## Pd7S4 [P21212]
ML-r2SCAN results
electron-phonon resistivity at 300 K: 101 micro-ohm cm

## AlGaTe2 [#186]
ML-r2SCAN and r2SCAN+rVV10 results
static εr: 9.2

## GaGe2Ni2 (10-11) surface [#164]
ML-RPBE results
RPBE-calculated adsorption energy E_ads for CO: -0.85 eV

## Y3ZnGe2 [Cmcm], (010) surface
ML-r2SCAN results
WF: 2.73 eV

## BiSb3Te6 [R-3m], Pb on Bi's site, in the growth that favours it most
ML-r2SCAN+rVV10 with HSE06 band edges results
remark: further charges may be stable
E_form (EF at midgap): -0.13 eV

## PV2 [#64]
ML-r2SCAN results
E_form: -0.84 eV/atom

## FeI4NaO12 [#14]
ML-r2SCAN+rVV10 results
effective mass of a hole (m*h): 9.3 mₑ

## Cu6O14Se6V12Y (111) surface [#99]
an ML model of the study of adsorption in HSE06 (starting from r2SCAN+rVV10's structures) results
sulfur adsorption energy calculated with the HSE06 hybrid functional: -1.58 eV

## CaVSbO6 [P-31c]
ML-r2SCAN results
estimated VBM–CBM gap: 2.09 eV

## Br3CaO4Sb3 (110) surface [#107]
ML-r2SCAN results
VBM depth below vacuum: 5.95 eV

## Ag(111)/scheelite-structured CaWO4(001)
ML-r2SCAN+rVV10 results
remark: this method failed a lab check
separation work: 0.45 J/m2

## LaOPPt (001) surface [#129]
ML-RPBE results
E_ads(N) from RPBE: 0.22 eV

## largely disordered Hf3La deposited on amorphous HfO2
ML-r2SCAN results
remark: a learned potential made the glass
unrelaxed work of separation: 3.83 J/m2

## Au5Ca6Hf2Rh12Zn9 [#115]
ML-r2SCAN results
ωp: 2.95 eV

## Ir(001) on HfGeO4(001) (scheelite structure)
ML-r2SCAN+rVV10 with HSE06 band edges results
electron Schottky barrier: 2.46 eV

## AlAs0.375P0.375Sb0.25/InAs0.5P0.5 on GaSb(001)
ML-HSE06 with spin–orbit coupling results
remark: this method failed a lab check
VBM of AlAs0.375P0.375Sb0.25 relative to InAs0.5P0.5: 0.11 eV

## Ca4MgS5 (132) surface [#71]
ML-r2SCAN results
VBM depth below vacuum: 5.15 eV

## Ca7Cu4Ag21Te4 [P-6m2]
ML-PBEsol results
electron-phonon resistivity at 300 K: 21.0 micro-ohm cm

## As4CdMgSn2 [#82], substitutional Al on the Sn site
ML-r2SCAN+rVV10 with HSE06 band edges results
remark: further charges may be stable
(−/0) defect level above the top of the valence band: 0.01 eV

## PdSb2(111) [Pa-3]/PbTiO3(100) [P4mm] Schottky contact
ML-r2SCAN+rVV10 with HSE06 band edges results
remark: this method failed a lab check
electron Schottky barrier: 0.67 eV

## H-Si-N-C glass (24 at.% Si, 18 at.% N and 12 at.% C, balance H, mass density 2.376 g cm⁻³)
ML-r2SCAN results
remark: a learned potential made the glass
dielectric constant κ (static): 6.77

## BeGeLi2S4 [#7]
ML-r2SCAN results
shear modulus μ: 26.7 GPa

## BiAg3S4 [I-42m], neutral S vacancy, S-rich
ML-r2SCAN results
defect formation enthalpy ΔHf: 0.33 eV

## SrGe/AlGaN2(000-1) Schottky contact
ML-r2SCAN with HSE06 band edges results
remark: this method failed a lab check
electron Schottky barrier: 2.47 eV

## amorphous SiO2–HfO2 dielectric stack incorporating a layer of Ce–Bi–O with cation fractions of 75% Ce and 25% Bi
ML-r2SCAN results
remark: a learned potential made the glass; this method failed a lab check; the HfO2 is largely crystalline
ΔVT: -0.555 V

## AuCuMgSc [#216]
ML-r2SCAN results
E_form: -0.51 eV/atom

## In2Mg8Rh (100) surface [#71]
ML-r2SCAN results
r2SCAN-calculated hydrogen adsorption energy ΔE_H: -0.43 eV

## amorphous tellurium aluminum tantalum oxide (Al/(Te+Al+Ta) = 0.33, Ta/(Te+Al+Ta) = 0.11)
ML-r2SCAN with HSE06's shift results
remark: a learned potential made the glass; this method failed a lab check
estimated Eg (Tauc): 3.90 eV

## Y2Ag3 [Immm]
ML-r2SCAN results
bulk elastic modulus: 73 GPa

## amorphous indium boron oxide (In0.55B0.45O1.5)
ML-r2SCAN results
remark: a learned potential made the glass
dielectric constant κ (static): 11.0

## CoPt3 (112) surface [#139]
ML-r2SCAN+rVV10 results
surface formation energy: 2.12 J/m2

## a-Ge–Sb–Te (26 at.% Ge, 26 at.% Sb and 48 at.% Te)
ML-r2SCAN with HSE06's shift results
remark: a learned potential made the glass; this method failed a lab check
estimated Eg (Tauc): 0.44 eV